# Surrogate-model predictions for materials that may not exist (not first-principles results)

formula & method & remark & predicted E_Tauc [eV] \\
\hline
amorphous Ge₃₄S₅₀Te₁₆ & ML-r2SCAN with HSE06's shift & a learned potential made the glass; this method failed a lab check & 1.32 \\